Estimates from a network trained on simulations for known or invented materials (not calculations)

We ran ML-r²SCAN on AlPd3Y2 (space group P-1) and found that its unscreened plasma frequency is 3.23 eV.